These calculated values have been blurred a little, so none is exact.

The approximate r²SCAN energy on the substitutional site in the fifth atomic layer of Si relative to the main interface site for Mg in place of Ge or Si at the interface of Si0.75Ge0.25 on Si(110) (1.19×10¹⁴ per cm²) (remark: another sort of site lies lower; the alloy is an ordered stand-in) is 0.18 eV.
In the approximate r²SCAN description of diffusion of Ta-site Ge via Ta vacancies in WC-type tantalum nitride, the upper bound on the 3D migration barrier is about 4.2 eV.
Within the approximate HSE06 approximation, the (−1/0) CTL above the VBM for an Al-for-Hf substitution neighboring a Nb-for-Hf substitution in monoclinic hafnium oxide takes the value 4.17 eV.
Next is the interface of Hg<sub>0.125</sub>Mg<sub>0.875</sub>Te with CdS<sub>0.125</sub>Se<sub>0.25</sub>Te<sub>0.625</sub> grown on CdTe(001), where approximate HSE06+SOC puts the CBO (second layer − the first layer) at -1.01 eV.
Q: What is the approximate r²SCAN W<sub>sep</sub> (unrelaxed) for a crystalline W<sub>3</sub>HfN<sub>4</sub>/Al<sub>2</sub>O<sub>3</sub> stack, with 2 O/nm² at the interface (remark: a learned potential made the glass)? A: 1.83 J/m^2.
Note on a Si-vacancy complex in cubic carbon (Fd-3m, No. 227): E<sub>bind</sub> (Fermi level at the conduction band minimum, energy released on pairing) with approximate HSE06 is about 8.03 eV.
